Surrogate-model predictions

Formula, Space group, System, Method, Remark, Result
α-GaN, -, oxygen–manganese defect pair (Oᵢ–Mn_Ga), ML-HSE06 hybrid DFT, shallow levels aren't counted, transition level above valence band (-1/-2) 2.84 eV
bixbyite In₂O₃, -, selenium–sulfur defect pair (Se_O–S_O), ML-HSE06 hybrid DFT, -, binding energy (positive if they attract) (S_O(+2) + Se_O(0) → S_O–Se_O(+2)) 0.68 eV
C, Fd-3m, H on C's site next to interstitial Cu, ML-predicted HSE06 hybrid DFT, shallow levels aren't counted, transition level above valence band (0/-2) 2.97 eV
cubic ZnSe, -, vacancy–copper defect pair (v_Zn–Cu_Zn), ML-estimated HSE06 hybrid DFT, -, binding energy (positive if they attract) (Cu_Zn(-1) + v_Zn(-2) → Cu_Zn–v_Zn(-3)) -0.69 eV
Au, Fm-3m, "He migration by the interstitial mechanism, fcc", estimated r2SCAN meta-GGA, -, migration barrier 0.13 eV
polar orthorhombic HfO₂, Pca2₁, phosphorus–silver defect pair (P_Hf–Ag_Hf), ML-estimated HSE06 hybrid DFT, shallow levels aren't counted, transition level above valence band (-1/-2) 1.73 eV
α-quartz SiO₂, -, "interstitial aluminum diffusion, 1- charge state", estimated HSE06 hybrid DFT, -, migration barrier 1.43 eV
4H-SiC, -, indium–beryllium defect pair (In_C–Be_Si), ML-HSE06 hybrid DFT, -, binding energy (positive if they attract) (Be_Si(-1) + In_C(+2) → Be_Si–In_C(+1)) 3.41 eV
diamond cubic Si, Fd-3m, interstitial Co next to interstitial Si, surrogate HSE06 hybrid DFT, -, binding energy (positive if they attract) (Co_i(+1) + Si_i(0) → Co_i–Si_i(+1)) 1.04 eV
monoclinic ZrO₂, P2₁/c, magnesium–iron defect pair (Mg_Zr–Fe_Zr), ML-predicted HSE06 hybrid DFT, -, binding energy (positive if they attract) (Fe_Zr(-1) + Mg_Zr(0) → Fe_Zr–Mg_Zr(-1)) 0.67 eV
h-BN, P63/mmc, Ag on B's site next to Ta on B's site, ML-predicted HSE06 hybrid DFT, shallow levels aren't counted, transition level below conduction band (+2/+1) 5.02 eV
fluorite-type CaF₂, -, "interstitial arsenic diffusion, 1- charge state", ML-predicted r2SCAN meta-GGA, -, migration barrier 0.65 eV